Surrogate-model predictions

Vacancy-mediated Sc diffusion on the C sublattice in 4H-SiC (P6₃mc, #186) (singly negative) was studied in ML-predicted r2SCAN, where its migration barrier equals 4.84 eV.

Within estimated HSE06, Sb migration by the interstitial mechanism in C (Fd-3m) (diamond-cubic, charge -1) is found to have a migration barrier of 5.8 eV.

Ga diffusing interstitially in bulk 2H-WS₂ (P6₃/mmc, #194) (singly positive) was studied in ML-estimated r2SCAN, where its migration barrier equals 1.26 eV.

Hf migration by the interstitial mechanism in ZrO2 (P42/nmc) (tetragonal, charge +4) was studied in surrogate r2SCAN, where its migration barrier equals 2.51 eV.

Within surrogate r2SCAN, vacancy-mediated W diffusion on the Y sublattice in bixbyite Y₂O₃ (Ia-3, #206) (net charge 0) is found to have a migration barrier of 3.09 eV.

Vacancy-mediated Sn diffusion on the N sublattice in rock-salt TiN (Fm-3m, #225) was studied in estimated r2SCAN, where its migration barrier equals 3.98 eV.

Zr diffusing interstitially in fluorite-type CaF₂ (Fm-3m, #225) (doubly positive) was studied in estimated r2SCAN, where its migration barrier equals 2.03 eV.

Within surrogate r2SCAN, Ca diffusing interstitially in rutile GeO₂ (P4₂/mnm, #136) (doubly positive) is found to have a migration barrier of 0.43 eV.

Se diffusing interstitially in zinc-blende ZnS (F-43m, #216) (doubly negative) was studied in estimated r2SCAN, where its migration barrier equals 0.99 eV.

Vacancy-mediated Br diffusion on the O sublattice in zircon-type HfSiO₄ (I4₁/amd, #141) (singly positive) was studied in ML-predicted HSE06, where its migration barrier equals 4.3 eV.

Vanadium migration by the interstitial mechanism in Sc2O3 (Ia-3) (bixbyite, charge +5) was studied in ML-predicted r2SCAN, where its migration barrier equals 1.85 eV.

Vacancy-mediated Ga diffusion on the Si sublattice in fluorite-type NiSi₂ (Fm-3m, #225) was studied in ML-r2SCAN, where its migration barrier equals 1.76 eV.